## CuInLa [P-62m]
ML-r2SCAN results
electron-phonon resistivity at 300 K: 64 micro-ohm cm

## Mo13N20V6 [P-3]
ML-PBEsol results
electron-phonon resistivity at 300 K: 63 micro-ohm cm

## PSnTe2Y4 [P2/m]
ML-r2SCAN results
electron-phonon resistivity at 300 K: 26.6 micro-ohm cm

## Ru5SiSn [P4/mmm]
ML-PBEsol + spin-orbit coupling results
electron-phonon resistivity at 300 K: 43.6 micro-ohm cm